Learned estimates of DFT results for known or invented materials (not calculations):

Calculations on a-Y–Sc–Zr–Hf–O–N (21.5 at.% Y, 12.4 at.% Sc, 3.7 at.% Zr, 3.7 at.% Hf, 43.9 at.% O and 14.6 at.% N) with ML-r2SCAN+rVV10 (remark: a learned potential made the glass) yield a Young's modulus (Y) of 123 GPa.